{"formula": "cubic TiW(110) [bcc (110)] on top of trigonal Pr2O2S(0001)", "xc": "ML-r²SCAN+rVV10", "remark": "this method failed a lab check", "W_sep [J m-2]": 2.05}